{"compound": "lanthanum lutetium oxide (La₃LuO₆)", "space_group": "R-3, #148", "method": "ML-DFT-HSE06", "ε_∞": 3.73}
{"compound": "zinc chromium sulfide (ZnCr₅S₈)", "space_group": "F-43m, #216", "method": "ML-DFT-PBEsol", "ρ(300 K) [μΩ-cm]": 135}
{"compound": "GaO₂H", "space_group": "R-3m, #166", "method": "ML-DFT-r2SCAN", "shear modulus [GPa]": 74}
{"compound": "Pd5Ge3", "space_group": "P-3m1", "system": "(01-11) surface", "method": "ML-DFT-r2SCAN", "workfunction [eV]": 4.68}
{"compound": "melt-quenched amorphous As-Te-Sb (30 at.% Te and 16 at.% Sb, balance As)", "method": "ML-r2SCAN+D3", "remark": "a learned potential made the glass", "formation energy per atom (ΔE_f) [eV atom⁻¹]": 0.09}
{"compound": "barium platinum silver nitride (Ba₂PtAgN)", "space_group": "I4/mmm, #139", "method": "ML-r2SCAN+rVV10", "ħω_p [eV]": 2.98}
{"compound": "Zr3MgN", "space_group": "Cmcm", "system": "(011) surface", "method": "ML-DFT-PBEsol", "workfunction [eV]": 3.65}
{"compound": "solid solution of lanthanum in aluminum at a temperature of 650 K", "method": "ML-DFT-r2SCAN", "Gibbs free energy of grain boundary segregation [eV]": -1.80}